Surrogate-model predictions

Crystal	Functional	Remark	Ideal work of separation [J/m²]
NiAs-type RhTe(10-10) on top of triclinic Ca2V2O7(001)	ML-predicted r2SCAN+rVV10	this method failed a lab check: work of separation	0.31
interface between Mg(0001) and NaTaO3(001)	ML-predicted r2SCAN+rVV10	this method failed a lab check: a work of adhesion's change between two substrates	0.84
P4/mmm PdHg(110) on P6/mmm MgB2(0001)	ML-predicted r2SCAN+rVV10	-	2.54
tetragonal Hf5Te4(110) on top of cubic SnTe(110)	ML-predicted r2SCAN+rVV10	this method failed a lab check: work of separation	0.66
Cmcm LaRh(001) on Pm-3m LaB6(111)	ML-predicted r2SCAN+rVV10	-	1.84
R-3m Bi3Se4(0001) on Im-3m Mo(110)	ML-predicted r2SCAN+rVV10	-	2.55
P4/mmm NbIr(110) on I4/mmm Ba2ZrO4(110)	ML-predicted r2SCAN+rVV10	this method failed a lab check: work of separation	1.78
Pm-3m Pd3Sn(111) on P63/mmc TaS2(0001)	ML-predicted r2SCAN+rVV10	-	1.39
β′-NbRu(101) on top of tetragonal MoSi2(101)	ML-predicted r2SCAN+rVV10	-	4.43
I4/mmm SrGa4(101) on Pnma SnSe(100)	ML-predicted r2SCAN+rVV10	this method failed a lab check: work of separation	0.83
rutile RuO2(110) on top of SnSe(111) [Cmcm]	ML-predicted r2SCAN+rVV10	this method failed a lab check: work of separation	1.29
orthorhombic Ag2SeO4(001) on top of rhombohedral Tl2O(0001)	ML-predicted r2SCAN+rVV10	-	0.57